Surrogate-model predictions for possibly hypothetical materials.

We ran ML-DFT-r2SCAN on orthorhombic Fe2ZrS4 [Cmmm] (evaluated at temperature T = 300 K) and found that its heat-capacity-weighted mean anharmonic linewidth relative to frequency (%) is 4.95.

When cubic Rb2PtBr6 [Fm-3m] (evaluated at temperature T = 300 K) is calculated with ML-r2SCAN+rVV10, the heat-capacity-weighted mean anharmonic linewidth relative to frequency (%) is 5.80.

When rhombohedral Ni2GaVO6 [R3] (evaluated at temperature T = 300 K) is calculated with ML-DFT-r2SCAN, the heat-capacity-weighted mean anharmonic linewidth relative to frequency (%) is 2.70.

We ran ML-r2SCAN+rVV10 on monoclinic BeSiAsP [Cc] (evaluated at temperature T = 300 K) and found that its heat-capacity-weighted mean anharmonic linewidth relative to frequency (%) is 0.22.

We ran ML-DFT-r2SCAN on monoclinic BiGaCr2Se6 [P2_1/m] (evaluated at temperature T = 300 K) and found that its heat-capacity-weighted mean anharmonic linewidth relative to frequency (%) is 0.96.

We ran ML-r2SCAN+rVV10 on orthorhombic HgZn6Ga2S9Cl2 [Imm2] (evaluated at temperature T = 300 K) and found that its heat-capacity-weighted mean anharmonic linewidth relative to frequency (%) is 2.31.

We ran ML-r2SCAN+rVV10 on hexagonal KSnP [P6_3mc] (evaluated at temperature T = 300 K) and found that its heat-capacity-weighted mean anharmonic linewidth relative to frequency (%) is 1.34.

We ran ML-r2SCAN+U on tetragonal Mg6NiMnO8 [P4/mmm] (evaluated at temperature T = 300 K) and found that its heat-capacity-weighted mean anharmonic linewidth relative to frequency (%) is 1.09.

When MgZnS2 [Pmc21] (at 300 K) is calculated with ML-DFT-r2SCAN, the heat-capacity-weighted mean anharmonic linewidth relative to frequency (%) is 0.98.

When tetragonal Ra2MnO3F [P4/nmm] (evaluated at temperature T = 300 K) is calculated with ML-r2SCAN+U, the heat-capacity-weighted mean anharmonic linewidth relative to frequency (%) is 3.94.

When monoclinic LiBeSb [Pc] (evaluated at temperature T = 300 K) is calculated with ML-r2SCAN+rVV10, the heat-capacity-weighted mean anharmonic linewidth relative to frequency (%) is 1.91.

We ran ML-DFT-r2SCAN on hexagonal K4LaY3O8 [P-62m] (evaluated at temperature T = 300 K) and found that its heat-capacity-weighted mean anharmonic linewidth relative to frequency (%) is 2.74.

We ran ML-r2SCAN+U on trigonal LaCoMoO6 [P312] (evaluated at temperature T = 300 K) and found that its heat-capacity-weighted mean anharmonic linewidth relative to frequency (%) is 2.30.

When K2Ir3O7 [P-1] (at 300 K) is calculated with ML-DFT-r2SCAN, the heat-capacity-weighted mean anharmonic linewidth relative to frequency (%) is 1.56.

When tetragonal InTeS3 [P4_2/m] (evaluated at temperature T = 300 K) is calculated with ML-r2SCAN+rVV10, the heat-capacity-weighted mean anharmonic linewidth relative to frequency (%) is 3.08.

We ran ML-DFT-r2SCAN on MgHfTeO6 [P-31c] (at 300 K) and found that its heat-capacity-weighted mean anharmonic linewidth relative to frequency (%) is 2.26.